Neural-network predictions for materials that may not exist (not first-principles results).

We ran ML-r²SCAN on InNi4Ca2Ge3 (Pm) and found that its formation energy is -0.46 eV/atom.